MgCdSi2P4 in No. 82, vanadium substituting for Mg by ML-DFT-HSE06 (remark: further charges may be stable) → (+1/0) defect level above the top of the valence band 0.94 eV
silver copper aluminum sulfide AgCuAl2S4 in No. 121, Cd substituting for Ag by ML-r2SCAN with HSE06 band edges (remark: further charges may be stable) → (+1/0) defect level above the top of the valence band 2.42 eV
zinc oxide ZnO in No. 225, Zn monovacancy by ML-DFT-r2SCAN (remark: further charges may be stable) → (+1/0) defect level above the top of the valence band 0.31 eV
sodium silver iron sulfide NaAgFe2S4 in No. 4, S monovacancy by ML-DD-RSH-CAM (remark: further charges may be stable) → (+1/0) defect level above the top of the valence band 1.12 eV